Source of all values: a machine-learned model estimating the named method's output, not calculations or measurements. Some random noise has been added.

In ML-predicted r2SCAN, the work of separation (relaxed, with the impurity staying on whichever surface gives the lower energy) associated with the Sn(100)/rock salt-type NbC(001) stack with 1.4e15 atoms/cm² of N between the layers (remark: not checked against measurements) is about 0.2 J/m2.
For a complex of one H atom in an interstitial position and the W interstitial at nearest-neighbour separation in Cu2O (Pn-3m) (remark: all defects neutral), ML-predicted HSE06 gives the pairwise binding energy as 2.2 eV.
We report the ML-predicted r2SCAN segregation energy (negative when the best interface site is more stable than a site inside the semiconductor) for one B atom in an interstitial position at the Si(001) face beneath a layer of amorphous Ta0.7La0.3O2.2 (remark: an idealized interface; a learned potential made the glass) as -2.6 eV.
We consider the H_As substitutional defect next to Pd on the Ga sublattice in In0.5Ga0.5As, with In and Ga in alternate (001) planes (the real alloy is mostly random), for which the ML-predicted HSE06 neutral binding energy (referenced to the two isolated neutral defects, positive if pairing is favoured) is 1.3 eV.
For substitutional N at the buried interface of TiC-covered Si(111) (remark: an idealized interface), we find the ML-predicted r2SCAN segregation energy (best interface site versus semiconductor bulk, negative values favour pile-up) to be -3.32 eV.
Next is a single Li interstitial held at the dopant-decorated vacancy Se3V in Si, where ML-predicted HSE06 puts the trapping energy (energy released when the neutral cluster binds one more neutral interstitial) at about 1.87 eV.
Using ML-predicted HSE06, we find that the neutral-pair binding energy for the Li interstitial and Na substituting for W side by side in bulk 2H-WSe2 is about 1.5 eV.
For an interstitial Cr atom directly beside the W_Ge substitutional defect in Ge, the ML-predicted HSE06 pair binding energy (neutral charge states, negative if unbound) is 2.3 eV.
We report the ML-predicted HSE06 pairwise binding energy for Ge (Fd-3m) with H at a site normally held by Ge sitting right next to substitutional In (remark: all defects neutral) as 1.3 eV.
For Te occupying one Si site at the interface that Si(111) forms with TaN (remark: an idealized interface), the interface segregation energy at the ML-predicted r2SCAN level of theory is about -0.6 eV.
Our ML-predicted r2SCAN estimate of the relaxed work of separation (cost per unit area of detaching the film, with the impurity on the more favourable face) for the interface between Mo(110) and rock salt-type LiF(001) containing Al at an areal density of 12.7 nm^-2 (remark: not checked against measurements) is about 0.3 J/m².
Method: ML-predicted HSE06; property: neutral-state binding energy; structure: the nearest-neighbour pair of the Br-on-As substitution and C at an interstitial site in AlAs (F-43m); value: 2.2 eV.
